A fitted model's guesses for materials that may not exist

Ga0.4375Al0.5625Sb/Al0.3125In0.6875P interface on GaSb(001) / ML-HSE06 + spin-orbit coupling (remark: this method failed a lab check) / valence band lineup (Al0.5625Ga0.4375Sb measured from In0.6875Al0.3125P): 0.65 eV